ML estimates for possibly hypothetical materials (not first-principles results).

Task: estimate the ML-r2SCAN with HSE06 band edges result for the point defect Ge_P in rhombohedral Ca5VP4 (calcium vanadium phosphide) [No. 166] (optimal growth conditions for forming the defect) (remark: further charges may be stable).
Answer: E_form (EF at midgap) 0.73 eV

Q: What does ML-r2SCAN with HSE06 band edges give for Mg3La on Si(001), with segregated Au (remark: this method failed a lab check)?
A: The n-type Schottky barrier is 0.23 eV.

Task: estimate the ML-r2SCAN+rVV10 with HSE06 band edges result for a Fd-3m LaPt2(111)/P63/mmc SrCuAs(0001) Schottky contact (remark: this method failed a lab check).
Answer: n-type Schottky barrier 0.66 eV

Task: estimate the ML-DFT (r2SCAN) result for orthorhombic MgBeP4O12 [No. 20].
Answer: ε∞ 2.39

Task: estimate the ML-r2SCAN+rVV10 result for triclinic Cs2Rb4As3S6 [No. 2].
Answer: elastic shear modulus 7.0 GPa

Q: What does ML-r2SCAN+rVV10 give for ZrAsSb glass (atomic ratio Zr:As:Sb = 24:52:24) (remark: a learned potential made the glass)?
A: The energy of formation ΔEf is -0.39 eV per atom.

Task: estimate the ML-DFT (r2SCAN) result for MgTiFe11Hg2Mo [Imm2].
Answer: ΔHf 0.11 eV per atom

Task: estimate the ML-r2SCAN with hybrid band edges result for a-Tb0.9Si0.1O1.55 on top of 4H-SiC (remark: a learned potential made the glass; this method failed a lab check; 4f levels left out).
Answer: conduction-edge offset (insulator relative to the semiconductor) 0.23 eV

Q: What does ML-DFT (r2SCAN) give for CaAl4 [Cmcm]?
A: The estimated band gap is 0.00 eV.

Task: estimate the ML-r2SCAN with hybrid band edges, after melting in r2SCAN result for a-Zr0.9Al0.1O1.95 on top of Si (remark: this method failed a lab check).
Answer: conduction-edge offset (insulator relative to the semiconductor) 1.15 eV

Q: What does ML-r2SCAN+rVV10 with HSE06 band edges give for the Ca-ended CaZrO3(010)–CuPd(110) interface?
A: The n-type Schottky barrier is 2.54 eV.

Q: What does ML-DFT (r2SCAN) give for triclinic Ra2Sr14Si7SnO32 [No. 1]?
A: The effective mass of holes is 13.7 m_0.

Task: estimate the ML-r2SCAN with HSE06's shift result for Si–B–O–N glass (24.6 at.% Si, 12.7 at.% B, 51.4 at.% O and 11.3 at.% N) (remark: a learned potential made the glass; this method failed a lab check).
Answer: estimated Tauc-plot optical bandgap 5.86 eV

Q: What does ML-r2SCAN+rVV10 give for Si–K–La–B–O glass (17.4 at.% Si, 14.9 at.% K, 6.4 at.% La, 3.8 at.% B and 57.5 at.% O) (remark: a learned potential made the glass)?
A: The energy of formation ΔEf is -2.92 eV per atom.

Q: What does ML-DFT (r2SCAN) give for amorphous Si74Ta22Al4 oxynitride with 34% N (remark: a learned potential made the glass)?
A: The estimated band gap (tail states included) is 2.43 eV.

Task: estimate the ML-r2SCAN+U result for trigonal Sr3Ti2NbO9 (strontium titanium niobium oxide) [No. 164].
Answer: ΔHf -3.39 eV per atom